Machine-learning estimates, not calculations

## α-quartz SiO2, interstitial Cu directly beside an extra Li atom between lattice sites
ML-estimated HSE06 results
remark: shallow levels aren't counted
E(+3/+2) − E_VBM: 0.89 eV

## Y3Al5O12, +4 state of the interstitial C atom, garnet
estimated HSE06 results
migration barrier: 1.48 eV